In place of calculations or measurements, all entries below give a machine-learned model's estimate of what the named method would yield. Some random noise has been added.

[ML-estimated r2SCAN meta-GGA] The interface segregation energy for interstitial vanadium at the boundary between Si(100) and a film of Er5Si3 (remark: an idealized interface) is -2.1 eV.
Estimated work of separation after relaxation for the Cu(001)/VN(110) stack with 4.2e14 C atoms per square centimetre between the layers (remark: not checked against measurements) (ML-estimated r2SCAN meta-GGA): 2.01 J m⁻².
Next is an interface between Zn0.7Zr0.3O1.3 and Si(100) containing an interstitial Al atom (remark: an idealized interface; a learned potential made the glass), where ML-estimated r2SCAN meta-GGA puts the segregation energy (best interface site versus semiconductor bulk, negative values favour pile-up) at -4.8 eV.
The ML-estimated r2SCAN meta-GGA interface segregation energy for Co at an interstitial site at the plane of contact between BaGe6 (relaxed from COD 4341768) and Si(100) (remark: an idealized interface) is -1.6 eV.
